Properties predicted by machine learning for known or invented materials (not simulated directly):

* ZnSrO₂ (space group Pna2₁): ML-DFT-r2SCAN (remark: without LO-TO splitting) ω_max(Γ) 580 cm⁻¹
* In₂Pt₄Sr₃ (space group C2/m): ML-DFT-r2SCAN intraband plasma frequency 3.8 eV
* OsAg₂RbBr₈ (space group P4/mmm): ML-r2SCAN+rVV10 intraband plasma frequency 1.4 eV
* Ag₄Mg₂Sr (space group I4/mmm), Mgᵢ migration, path: the easiest: ML-r2SCAN on a learned potential's paths migration energy 0.4 eV
* melt-quenched amorphous Zr₁₆In₆S₇₈ (at.%): ML-r2SCAN+rVV10 (remark: a learned potential made the glass) modulus of elasticity in tension 25 GPa
* In₀.₈₇₅Al₀.₁₂₅P/In₀.₄₃₇₅Al₀.₁₈₇₅Ga₀.₃₇₅As, pseudomorphic on InP(001): ML-HSE06 with spin–orbit coupling (remark: this method failed a lab check) valence band offset of the first layer with respect to the second layer -0.4 eV
* TaLuO₄(100) surface (space group I4₁/amd): ML-RPBE RPBE ΔE_ads(*H) 1.6 eV
* a-Ti₅₅W₃₂Al₁₃ (at.%): ML-DFT-r2SCAN (remark: a learned potential made the glass) ρ 8.9 g/cc
* Ga₂Mn₃N₂(011̄4) surface (space group P3̄m1): ML-DFT-r2SCAN work function 4.1 eV
* β-In₀.₂₅Ga₁.₇₅O₃/β-Al₀.₅In₀.₅GaO₃, pseudomorphic on β-In₀.₂₅Ga₁.₇₅O₃(2̄01): an ML model of a dielectric-dependent hybrid with spin–orbit coupling (remark: this method failed a lab check) conduction band offset of the second layer with respect to the first layer 0.2 eV
* gallium nitride (0001̄) contacted by Au₅Sn: ML-r2SCAN with HSE06 band edges (remark: this method failed a lab check) Schottky barrier height for electrons 1.5 eV
* film of body-centered cubic sodium (100) on chalcopyrite-type CuPN₂ (110): ML-r2SCAN+rVV10 (remark: this method failed a lab check) work of interfacial separation 1.5 J/m2
* Zn₀.₈₇₅Cd₀.₁₂₅Se₀.₆₈₇₅Te₀.₃₁₂₅/Al₀.₁₂₅Ga₀.₈₇₅As₀.₁₈₇₅Sb₀.₈₁₂₅, pseudomorphic on InP(110): ML-HSE06 with spin–orbit coupling (remark: this method failed a lab check) conduction band offset of the second layer with respect to the first layer 0.2 eV
* film of monoclinic Bi₂In₄S₉ (001) on orthorhombic bismuth metasilicate (100): ML-r2SCAN+rVV10 (remark: this method failed a lab check) work of interfacial separation 1.0 J/m2
* Na2TlGdO4 (space group I-4m2): ML-DFT-HSE06 high-frequency dielectric constant ε∞ 4.3
* monolayer MoS2 on TaS2: ML-r2SCAN+rVV10 work of adhesion W_adh for rigid separation 0.3 J/m2
* AgAsSe (space group Pna21): ML-DFT-r2SCAN electron effective mass 0.3 mₑ
* monolayer ZrNCl on VSe2: ML-r2SCAN+rVV10 with HSE06 band edges (remark: this method failed a lab check) Schottky barrier height for electrons 0.6 eV
* CdS (space group Fm3̄m), H interstitial defect, in the growth limit that most favours this defect: ML-r2SCAN with HSE06 band edges (remark: further charges may be stable) E_form (EF at midgap) 0.8 eV
* melt-quenched amorphous (BaO)₀.₃₃₅(Ga₂O₃)₀.₁₅₆(MgO)₀.₂₈₉(HfO₂)₀.₂₂: ML-r2SCAN+rVV10 (remark: a learned potential made the glass) ρ 5.7 g/cc
* Zn₂Au₂Ba(001) surface (space group P4/nmm): ML-r2SCAN+rVV10 work function 2.2 eV
* K3Nb2B3Pd3O14 (space group R3): ML-DFT-r2SCAN electron effective mass 2.1 mₑ
* Sb₃O₇P (space group R3m): ML-DFT-r2SCAN static dielectric constant ε0 14
* In₀.₆₈₇₅Ga₀.₃₁₂₅As₀.₈₇₅Sb₀.₁₂₅/Hg₀.₆₈₇₅Mg₀.₃₁₂₅Se, pseudomorphic on InP(110): ML-HSE06 with spin–orbit coupling (remark: this method failed a lab check) valence band offset of the first layer with respect to the second layer 0.6 eV